ML-HSE06+SOC gives the junction between InGaAs (In fraction 0.375) and In0.3125Ga0.6875As0.125P0.875 grown on AlAs0.875Sb0.125(001) (remark: this method failed a lab check) a valence band discontinuity ΔEv (positive if higher in In0.375Ga0.625As) of 0.35 eV. ML-r2SCAN predicts that a (100)-oriented cubic ordered MgCuSn0.75Ge0.25 surface in P-43m has a specific surface energy of 1.08 J m⁻². ML-r2SCAN predicts that Ni–Fe–B amorphous alloy (49 at.% Ni, 28 at.% Fe and 23 at.% B) (remark: a learned potential made the glass; the modulus is about 15% above a fully relaxed glass's) has a tensile modulus of 152 GPa. ML-r2SCAN predicts that tetragonal MnMo2Fe2 in P4/mbm has an unscreened plasma frequency of 2.99 eV. ML-r2SCAN+rVV10 predicts that amorphous In28Se54Pb18 (remark: a learned potential made the glass) has a tensile modulus of 30.1 GPa. ML-r2SCAN predicts that a (0001)-oriented hexagonal InNb3N6 surface in P-62m has a specific surface energy of 0.77 J m⁻². ML-r2SCAN predicts that tetragonal Mn7GeN2 in P4/mmm has a ΔEf of -0.36 eV/atom. ML-r2SCAN gives the Vac_N^0 defect in orthorhombic Mg2CsN in Cmcm (N-rich) a ΔEf of 2.43 eV. ML-r2SCAN predicts that the (11-20) surface of NiPoF6 in R-3 (from the bulk band edges) has a valence band maximum below the vacuum level of 8.31 eV. ML-r2SCAN+rVV10 with HSE06 band edges gives a HfSiS contact to ML InSe (remark: this method failed a lab check) an electron Schottky barrier of 0.63 eV. ML-r2SCAN with HSE06's shift gives a-Al-Sc-O-N (cation ratio Al:Sc = 86:14, N/(N+O) = 0.08) (remark: a learned potential made the glass; this method failed a lab check) a predicted Eg (Tauc) of 5.37 eV. ML-r2SCAN+rVV10 gives Ir(111)/B-terminated VB2(0001) (remark: this method failed a lab check) a work of separation (WoS) of 4.26 J m⁻².